Values estimated by a neural network for real and hypothetical materials

Al4CoCaGe2 (P4/mmm) was studied in ML-r2SCAN, where its smallest eigenvalue of the unscreened plasma frequency tensor equals 2.96 eV.